* Y2Si4N7(111) slab in P1, from the bulk band edges: ML-r²SCAN ionization potential 3.98 eV
* Zr4Ca4O11(010) slab in Pm, from the bulk band edges: ML-r²SCAN ionization potential 2.87 eV
* MoK2O4(0001) slab in R-3, from the bulk band edges: ML-r²SCAN ionization potential 5.90 eV
* TiCaO3(001) slab in Pnma, from the bulk band edges: ML-r²SCAN ionization potential 6.51 eV
* CuMg2V2O8(001) slab in P-1, from the bulk band edges: ML-r²SCAN ionization potential 7.05 eV
* Ca2Nb6O21Te2(111) slab in C2/m, from the bulk band edges: ML-HSE ionization potential 8.09 eV
* Tl2Cs6As3P(110) slab in Pbam, from the bulk band edges: ML-HSE ionization potential 2.15 eV
* Bi2Te2S(100) slab in Pnma, from the bulk band edges: ML-r²SCAN+rVV10 ionization potential 5.18 eV
* CuTi(AsO4)2 in P21/m, (010) surface, from the bulk band edges: ML-HSE ionization potential 9.13 eV
* AgDyO2(10-17) slab in R-3m, from the bulk band edges: ML-HSE (remark: 4f levels left out) ionization potential 5.45 eV
* Ba7CaP8O24F8 in P-1, (110) surface, from the bulk band edges: ML-r²SCAN ionization potential 6.64 eV
* Mn2Pu2Cs4Ge2S11(1-10) slab in P-1, from the bulk band edges: ML-HSE ionization potential 4.62 eV
* Be3Al2P4 in I-42m, (110) surface, from the bulk band edges: ML-HSE ionization potential 5.82 eV
* NiMg2O3(010) slab in Immm, from the bulk band edges: ML-HSE ionization potential 5.74 eV
* CaTiF5 in P21/c, (10-2) surface, from the bulk band edges: ML-r²SCAN+U ionization potential 5.17 eV
* MgSiO3(0001) slab in R-3, from the bulk band edges: ML-HSE ionization potential 6.22 eV